About these data: all values are estimated by a machine-learned model of the named method and are neither calculated nor measured. Some random noise has been added.

Note that the estimated HSE06 pair stabilization energy (energy saved by combining two neutral defects into a neutral complex) for a complex of substitutional Mn on the Zn site and an empty Zn lattice site at nearest-neighbour separation in wurtzite ZnO is 3.10 eV.
The estimated HSE06 data give the defect binding energy (pair and separate parts all uncharged, positive means bound) for substitutional Se on the S site adjacent to Ca on the Mo sublattice in bulk 2H-MoS2 as 0.6 eV.
Within estimated HSE06, the pair binding energy for a defect pair in BAs (F-43m) with a single Pd interstitial next to interstitial Co (remark: all defects neutral) comes to 1.31 eV.
Going by estimated HSE06, the pair binding energy (neutral charge states, negative if unbound) for a defect pair in diamond with vanadium at a site normally held by C next to Sn at a site normally held by C should be about 1.41 eV.
In estimated HSE06, the pair binding energy (neutral charge states, negative if unbound) associated with the 1NN complex of a single O interstitial with an extra Sc atom between lattice sites in rutile GeO2 is 2.94 eV.
The neutral-pair binding energy obtained with estimated HSE06 for Hf at an interstitial site in the first coordination shell of Au at an interstitial site in 3C-SiC is 3.0 eV.
At the estimated HSE06 level, the defect-pair binding energy for one Ag atom in an interstitial position and one Ti atom in place of a host W atom on neighbouring sites in bulk 2H-WS2 (remark: all defects neutral) is 1.81 eV.
In the estimated HSE06 description of Zr at an interstitial site with Ge occupying one Cu site as its nearest neighbour in cuprite Cu2O, the binding energy (drop in energy from two distant neutral defects to one neutral pair) is about 1.4 eV.
Method: estimated HSE06; property: neutral-pair binding energy; structure: a complex of a vacancy left by a missing O atom and Te on the O sublattice at nearest-neighbour separation in rutile SnO2; value: 1.3 eV.
Question: For As occupying one Hf site immediately neighbouring a vacant Hf site in monoclinic HfO2 (remark: all defects neutral), what is the binding energy in estimated HSE06? Answer: 3.99 eV.
Checked the estimated HSE06 binding energy (energy released when two neutral defects form a neutral pair) for a defect pair in monoclinic ZrO2 with one Al atom in an interstitial position next to the Li interstitial and got 0.1 eV.
With estimated HSE06, the defect-pair binding energy for the nearest-neighbour configuration of Au on the Ga sublattice and vanadium at an interstitial site in InGaZnO4 (P2/m) (remark: all defects neutral) is 4.8 eV.
Based on estimated HSE06, the pair stabilization energy (energy saved by combining two neutral defects into a neutral complex) for an extra Li atom between lattice sites directly beside Mn at an interstitial site in GeO2 (P3121) is estimated at 0.7 eV.
Question: For P substituting for N in the first coordination shell of C occupying one Ga site in GaN, what is the pair binding energy (neutral charge states, negative if unbound) in estimated HSE06? Answer: 1.9 eV.
If estimated HSE06 is used for the nearest-neighbour configuration of interstitial Ag and interstitial Mn in anatase TiO2, the resulting neutral-pair binding energy is 0.4 eV.
Based on estimated HSE06, the binding energy (drop in energy from two distant neutral defects to one neutral pair) for one Pd atom in place of a host La atom and one Bi atom in place of a host Al atom on neighbouring sites in LaAlO3 is estimated at 1.70 eV.
